# Approximate values from a learned model for real and hypothetical materials (not calculations)

[ML-DFT (r2SCAN)] amorphous Al0.39Mg0.37Si0.24Ox (remark: a learned potential made the glass): formation energy = -3.00 eV per atom